These calculated values have been blurred a little, so none is exact

Crystal, System, Theory, Transition level above valence band (+1/0) [eV]
4H-SiC, oxygen substitutional on carbon paired with a silicon vacancy, approximate HSE06, 0.8